Estimates only: a machine-learned model predicted what each named method would give, and no value below is a calculation or measurement. Some random noise has been added.

Using estimated r²SCAN, we find that the interfacial work of separation for the W(110)/matlockite-type LaOBr(001) interface after the addition of 3/4 ML of chromium (remark: not checked against measurements) is about 0.9 J/m².
Modelling the TiN(001)-on-rock salt-type NaCl(001) interface carrying sulfur impurities at 9.0e14 cm⁻² (remark: this method failed a lab check: a work of adhesion's change between two substrates) with estimated r2SCAN+rVV10, one finds that the relaxed interfacial work of separation is 0.22 J/m².
The estimated r²SCAN functional places the separation energy per unit area (after relaxation, impurity kept on the side that minimizes the energy) for Sb(0001) on MnP-type NiGe(011) with silicon at a dose of 1.1e15 cm^-2 between them (remark: not checked against measurements) at 0.4 J/m².
In this work, the interfacial work of separation (both surfaces relaxed, impurity retained by the one that binds it more strongly) for Pt(001)/monoclinic tungsten trioxide-type WO3(010) with a sheet density of 1.3e15 zirconium atoms per cm² between film and substrate (remark: not checked against measurements) at the estimated r²SCAN level is 3.3 J/m².
Entry for Zn(0001) deposited over 0.20 ML of magnesium on antifluorite-type Li2O(110) (remark: not checked against measurements): estimated r²SCAN film-substrate work of separation (including relaxation, with the impurity remaining on the surface where it is more stable) = about 1.3 J/m².
If you need the relaxed separation work (lower of the values for leaving the impurity on the film or on the substrate) for the Cr(110)/rock salt-type VN(110) interface after the addition of 11.3 atoms of manganese per square nanometre (remark: this method has passed no lab check, and failed one on pairs that react), estimated r2SCAN+rVV10 gives 4.2 J/m².
The estimated r²SCAN value of the interfacial work of separation (both surfaces relaxed, impurity retained by the one that binds it more strongly) for a film of Li(110) on wurtzite-type AlN(11-20) with 0.83 ML of fluorine at the interface (remark: not checked against measurements) is about 1.7 J/m².
The interfacial work of separation (both surfaces relaxed, impurity retained by the one that binds it more strongly) for rock salt-type VC(001) covered first with 7.8e14 phosphorus atoms per square centimetre and then with Sn(100) (remark: this method has passed no lab check, and failed one on pairs that react), according to estimated r2SCAN+rVV10, is 0.4 J/m².
Applied to Pt(001) on zircon-type ZrSiO4(100) with chlorine at a dose of 1.1e15 cm^-2 between them (remark: this method failed a lab check: a work of adhesion's change between two substrates), estimated r2SCAN+rVV10 gives the relaxed interfacial work of separation as about 0.32 J/m².
We consider Pb(001) on Sn-terminated 211 MAX-type Zr2SnC(0001) with hydrogen at 1.09 monolayer coverage between them (remark: not checked against measurements), for which the estimated r²SCAN relaxed separation energy per unit area is 0.1 J/m².
For V(110) in contact with rock salt-type NaF(001) across an interface containing oxygen at a dose of 1.3e15 cm^-2 (remark: not checked against measurements), the work of adhesion (energy per area to part the interface into relaxed surfaces, leaving the impurity where the energy is lower) expected from estimated r²SCAN is 0.3 J/m².
Method: estimated r²SCAN; property: work of separation; structure: the interface between Pt(001) and delafossite-type PtCoO2(01-12) containing a sheet density of 2.9e14 chlorine atoms per cm² (remark: not checked against measurements); value: about 0.5 J/m².
As for the Mo(110)/anti-anatase-type Mo2N(001) interface with hydrogen at a coverage of 0.62 ML (remark: not checked against measurements), the work of separation with estimated r²SCAN comes out at 2.7 J/m².
Our estimated r2SCAN+rVV10 estimate of the interfacial work of separation for the interface between Nb(110) and delafossite-type PtCoO2(01-12) containing 0.94 ML of sulfur (remark: this method has passed no lab check, and failed one on pairs that react) is about 1.3 J/m².
For Sn(100) deposited over oxygen at a dose of 9.9e14 cm^-2 on TaN(10-11) (ε-TaN type) (remark: not checked against measurements), the film-substrate work of separation (including relaxation, with the impurity remaining on the surface where it is more stable) expected from estimated r²SCAN is 0.1 J/m².
In the case of ZrO2(001) (baddeleyite type) coated with Ni(111), with 5.0 atoms of fluorine per square nanometre at the boundary (remark: not checked against measurements), the relaxed work of adhesion from estimated r²SCAN is about 1.7 J/m².
